Q: What does ML-r2SCAN meta-GGA give for rhombohedral Mn₃Hf₂Ge in R3̄m, No. 166?
A: The average linear thermal expansivity at T = 300 K is 11.3 ×10⁻⁶ K⁻¹.

Task: estimate the ML model of a learned potential result for amorphous Ga66Ta34 oxide.
Answer: density 5.36 g cm⁻³